Machine-learning estimates, not calculations

Pd(001) in contact with Al-terminated Nb2AlC(0001) was studied in ML-predicted r²SCAN+rVV10 (remark: this method has passed no lab check, and failed one on pairs that react), where its work of separation equals 5.24 J/m².

Within ML-predicted r²SCAN+rVV10, monoclinic TaON(100) on top of orthorhombic FeP2(010) is found to have a work of separation of 2.26 J/m².